Estimates for ideal, clean interfaces

PdCoO2(0001) [R-3m] deposited on Co2B(101) [I4/mcm]
functional: estimated r²SCAN+rVV10
separation work: 4.85 J/m2

Pt2Ge(10-10) [P-62m] deposited on KCl(110) [Fm-3m]
functional: estimated r²SCAN+rVV10
remark: this method failed a lab check: work of separation
separation work: 0.53 J/m2

RuB2(100) [Pmmn] deposited on Pd(100) [Fm-3m]
functional: estimated r²SCAN+rVV10
separation work: 4.29 J/m2

AlP(110) [F-43m] deposited on BaTiO3(100) [P4mm]
functional: estimated r²SCAN+rVV10
separation work: 1.18 J/m2

Mo2C(110) (ζ-Fe2N type) covered by CuPd(110)
functional: estimated r²SCAN+rVV10
remark: this method has passed no lab check, and failed one on pairs that react
ideal work of separation (W_sep): 3.76 J/m2

Sm(0001) [P6_3/mmc] deposited on ZnO2H2(010) [P2_12_12_1]
functional: estimated r²SCAN+rVV10
remark: this method failed a lab check: work of separation
separation work: 2.11 J/m2

Ta-ended TaN(10−12) (tungsten carbide structure) covered by Na(110)
functional: estimated r²SCAN+rVV10
remark: this method has passed no lab check, and failed one on pairs that react
ideal work of separation (W_sep): 1.45 J/m2

TiSi2(001) [Fddd] deposited on YSF(0001) [P6_3/mmc]
functional: estimated r²SCAN+rVV10
remark: this method failed a lab check: work of separation
separation work: 0.91 J/m2

Fm-3m TbTe(100) on Pm-3m SrMg(100)
functional: estimated r²SCAN+rVV10
separation work: 1.03 J/m2

CuAu3(100) [Pm-3m] deposited on PrHg(110) [Pm-3m]
functional: estimated r²SCAN+rVV10
separation work: 2.58 J/m2

Ta3Al2C(110) [P4_132] deposited on Ti5Se4(100) [I4/m]
functional: estimated r²SCAN+rVV10
separation work: 1.57 J/m2

Fm-3m Li2O(111) on F-43m BP(111)A
functional: estimated r²SCAN+rVV10
separation work: 1.72 J/m2